Machine-learning estimates, not calculations

## P6222 NbGe2(10-10) on Pmc21 ScAlN2(110) [wurtzite (10-10)]
ML-r2SCAN+rVV10 results
remark: this method failed a lab check: work of separation
work of separation: 2.55 J/m²

## NbIr(101) on ZrSi2(021)
ML-r2SCAN+rVV10 results
work of separation: 3.8 J/m²

## Pb(001) on a Ti-terminated Ti3SiC2(0001) substrate
ML-r2SCAN+rVV10 results
remark: this method has passed no lab check, and failed one on pairs that react
work of separation: 2.49 J/m²

## TaSb2(10-1) on monoclinic MoO2(010)
ML-r2SCAN+rVV10 results
work of separation: 0.7 J/m²

## Pm-3m YPt3(100) on Fm-3m KH(100)
ML-r2SCAN+rVV10 results
remark: this method failed a lab check: work of separation
work of separation: 1.73 J/m²

## Pd3B(001) on YAlO3(001)
ML-r2SCAN+rVV10 results
remark: this method failed a lab check: work of separation
work of separation: 1.75 J/m²

## MoP(10-11) on BaPd(010)
ML-r2SCAN+rVV10 results
work of separation: 1.64 J/m²

## bcc W(110) on Dy2O2Te(103)
ML-r2SCAN+rVV10 results
remark: this method failed a lab check: work of separation
work of separation: 1.86 J/m²

## Cd(0001) on Ca2PI(0001)
ML-r2SCAN+rVV10 results
remark: this method failed a lab check: work of separation
work of separation: 0.25 J/m²

## hexagonal La(0001) on TaN(10-11) (P-6m2)
ML-r2SCAN+rVV10 results
work of separation: 2.88 J/m²

## P6/mmm ZrB2(10-11) on Fm-3m TaN(100)
ML-r2SCAN+rVV10 results
work of separation: 3.13 J/m²

## ScTaO4(110) on Ca2Ta2O7(110)
ML-r2SCAN+rVV10 results
work of separation: 1.07 J/m²

## HoTl(110) on Nb3Si(110)
ML-r2SCAN+rVV10 results
work of separation: 3.02 J/m²

## Al(100) on LaSeF(10-14)
ML-r2SCAN+rVV10 results
remark: this method failed a lab check: work of separation
work of separation: 0.76 J/m²

## P4/mmm NbRu(101) on Pbcn AlTaO4(010)
ML-r2SCAN+rVV10 results
remark: this method failed a lab check: work of separation
work of separation: 2.37 J/m²

## Sr2PdO3(001) on InSe(0001) (P-6m2)
ML-r2SCAN+rVV10 results
work of separation: 0.43 J/m²